Estimates, from a fitted model

# ML-estimated band gap [eV]; ML-estimated formation enthalpy [eV/atom]; ML-estimated Debye temperature [K]
TlSb3As2Se8 is 1.12, -0.24, 173
Fe4SO3 is 1.36, -1.20, 383
LiCeS3 is 2.01, -1.77, 292
CuH6SeO7 is 3.40, -0.96, 358
VAg(ClO4)2 is 2.56, -0.50, 245
Zn3In2Se6 is 2.02, -0.75, 221
Sn0.41Al0.59O2 is 4.88, -2.61, 657
CaCdSO is 3.14, -1.98, 308
Sr3GdNb3O12 is 4.21, -3.29, 436
Eu0.94Yb0.06Lu2Se4 is 1.67, -2.10, 210
Cu1.93Zn0.98Si1.03Se3.9S0.1 is 2.24, -0.53, 273
Ag0.9Na0.1Br is 2.37, -0.60, 139
GeC is 2.58, 0.12, 741
Ba2KCu3S5 is 0.57, -1.22, 248
Gd6Ti6WO24 is 3.68, -3.48, 478
Hf7Zr3TaN15 is 1.63, -1.77, 490
Ca10Cu3Si6Cl6O22 is 3.18, -2.92, 441
Co2.82Y0.18O4 is 1.23, -1.48, 562
Na2BeCd5Se7 is 2.15, -0.83, 187
Sb3BrO4 is 2.90, -1.36, 215
trigonal Ta1.9Mn4Nb0.1O9 (space group P-3c1) is 3.41, -2.56, 420
GaP3.96Ta0.04Se8 is 1.82, -0.25, 175
Sr2YVO6 is 2.81, -3.27, 455
Zn0.935Ba0.165Ga1.8Ge0.1O4 is 4.21, -2.21, 438
CsGeS4 is 2.78, -0.72, 168
Mn3V1.96Sb0.04O8 is 2.04, -2.28, 456
Na3Se0.15Cr0.85ClO4 is 2.98, -1.93, 312
Ag0.97Cu0.03Cl is 3.15, -0.66, 155
Ge0.05Si0.95C is 2.82, -0.34, 1074
As2K2MnS8Sn is 1.87, -0.71, 214
monoclinic Rb3Ge2I7 (space group P21/c) is 2.04, -0.97, 119
Tl2Ni3Cl8 is 3.00, -1.07, 171